Estimates from a network trained on simulations for real and hypothetical materials (not first-principles results):

Calculations on the (20-1) surface of monoclinic NO₁₂Si₃Y₅ [P2₁/m] (from the bulk band edges) with ML-HSE06 yield an IP of 6.42 eV.

With ML-HSE06, we obtain for the (001) surface of monoclinic C₃H₅NO [P2₁/c] (from the bulk band edges) an IP of 6.51 eV.

Calculations on the (10-1) surface of Ba2CaMoO6 [P21/c] (from the bulk band edges) with ML-HSE06 yield an IP of 6.73 eV.

With ML-r²SCAN+rVV10, we obtain for the (011) surface of BiIn3S6 [P21/m] (from the bulk band edges) an IP of 6.07 eV.

Calculations on the (010) surface of monoclinic Rb₆S₈SnSr₃ [Pc] (from the bulk band edges) with ML-HSE06 yield an IP of 4.16 eV.

With ML-HSE06, we obtain for the (11-23) surface of hexagonal H₇Li₃Tc [P6₃/mmc] (from the bulk band edges) an IP of 5.85 eV.

Calculations on the (100) surface of orthorhombic NaO₄PZn [Pna2₁] (from the bulk band edges) with ML-r2SCAN yield an IP of 6.86 eV.

Calculations on the (0001) surface of MgHgSe2 [P3m1] (from the bulk band edges) with ML-HSE06 yield an IP of 6.09 eV.

Calculations on the (101) surface of monoclinic NaS₂Sb [C2/c] (from the bulk band edges) with ML-r2SCAN yield an IP of 4.51 eV.

Calculations on the (001) surface of tetragonal CaCuFTe [P4/nmm] (from the bulk band edges) with ML-HSE06 yield an IP of 4.99 eV.

With ML-HSE06, we obtain for the (01-11) surface of trigonal O₈P₂RbU [P-3m1] (from the bulk band edges) an IP of 8.23 eV.

With ML-HSE06, we obtain for the (103) surface of triclinic Cs₂KO₆Tm₃ [P-1] (from the bulk band edges) (remark: 4f levels left out) an IP of 4.31 eV.

With ML-r2SCAN, we obtain for the (001) surface of Na4CdO3 [Imm2] (from the bulk band edges) an IP of 2.71 eV.

Calculations on the (100) surface of Ta2O5 [C2/c] (from the bulk band edges) with ML-HSE06 yield an IP of 8.92 eV.

Calculations on the (110) surface of cubic F₆NiRb₂ [Fm-3m] (from the bulk band edges) with ML-HSE06 yield an IP of 10.26 eV.

With ML-r2SCAN, we obtain for the (0001) surface of rhombohedral MnO₃Po [R-3] (from the bulk band edges) an IP of 4.14 eV.